Machine-learning estimates, not calculations

Compound, Functional, Remark, Interfacial work of separation [J m-2]
MnPd (001) (P4/mmm) grown on Ta2C (01-11) (P-3m1), estimated r2SCAN+rVV10, -, 4.2
Zn(0001) on B-ended VB2(0001) (aluminium diboride structure), estimated r2SCAN+rVV10, "this method has passed no lab check, and failed one on pairs that react", 1.8
P4/mmm CoPt(100) on I4/mmm NbGa3(001), estimated r2SCAN+rVV10, -, 4.1
Pb (111)/Sr-terminated orthorhombic perovskite-type SrHfO3 (101) stack, estimated r2SCAN+rVV10, this method failed a lab check: a work of adhesion's change between two substrates, 0.5
Hf2Si (211) (I4/mcm) grown on PdSi (101) (Pnma), estimated r2SCAN+rVV10, -, 3.2
RuAl(110) on MgF2(110) (rutile structure), estimated r2SCAN+rVV10, this method failed a lab check: a work of adhesion's change between two substrates, 0.6
TiC (100) (Fm-3m) grown on ZrSiSe (001) (P4/nmm), estimated r2SCAN+rVV10, -, 0.4
TaN (11-20) (P-6m2) grown on NbO (100) (Pm-3m), estimated r2SCAN+rVV10, -, 3.7
FePt (101) (P4/mmm) grown on NiSb2 (101) (Pnnm), estimated r2SCAN+rVV10, -, 2.1
Y3Ge4 (001) (Cmcm) grown on RbHoS2 (0001) (R-3m), estimated r2SCAN+rVV10, this method failed a lab check: work of separation, 0.3
TaSi2 (0001) (P6_422) grown on LaPt2 (111) (Fd-3m), estimated r2SCAN+rVV10, -, 3.3
R-3m Bi(0001) on P-3m1 CaMg2Bi2(0001), estimated r2SCAN+rVV10, this method failed a lab check: work of separation, 0.6
BeAl2O4 (010) (Pnma) grown on GaN (100) (F-43m), estimated r2SCAN+rVV10, -, 1.8
R3m NiS(11-20) on I4/mcm Mo2B(001), estimated r2SCAN+rVV10, -, 3.5
F-43m CdTe(110) on I4/mmm Sr4As2O(001), estimated r2SCAN+rVV10, -, 0.5
Im-3m Ta(100) on Fm-3m YSb(100), estimated r2SCAN+rVV10, -, 2.1